These calculated values have been blurred a little, so none is exact

4H-SiC [P63mc], F on C's site next to N on C's site
functional: approximate HSE06
binding energy associated with F_C(-1) + N_C(+1) → F_C–N_C(0): 1.21 eV

monoclinic HfO2 [P21/c], interstitial O atom next to one W atom in place of a host Hf atom
functional: approximate HSE06
remark: W_Hf–O_i(+2) is lower with its parts further apart
binding energy associated with W_Hf(+2) + O_i(0) → W_Hf–O_i(+2): -0.27 eV

wurtzite GaN [P63mc], one Fe atom in place of a host Ga atom adjacent to the B_Ga substitutional defect
functional: approximate HSE06
binding energy of the pair in charge state -1: 0.45 eV

monoclinic ZrO2 [P21/c], N on O's site next to Ti on Zr's site
functional: approximate HSE06
remark: N_O–Ti_Zr(+7) may not be converged; the host may rearrange around Ti_Zr(+2)
binding energy of the complex formed via N_O(+5) + Ti_Zr(+2) → N_O–Ti_Zr(+7): 0.89 eV

α-Al2O3, Y_Al-V_Al complex
functional: approximate HSE06
remark: Y_Al–v_Al can rearrange into a lower defect; v_Al can rearrange into a lower defect
binding energy (positive if they attract) (between neutral defects): 1.03 eV